Machine-learning estimates, not calculations

| compound | system | functional | binding energy E_b (Cd(Hf)^× + Y(Hf)^× → (Cd(Hf)-Y(Hf))^×, > 0 is attractive) [eV] |
|---|---|---|---|
| monoclinic HfO2 | substitutional cadmium impurity at the hafnium site adjacent to a substitutional yttrium impurity at the hafnium site | surrogate HSE | 0.84 |